Values estimated by a neural network.

Formula, Space group, Method, E_ads(O) from r2SCAN [eV]
(101) InCd2LiSe4 surface, No. 121, ML-r²SCAN, 1.76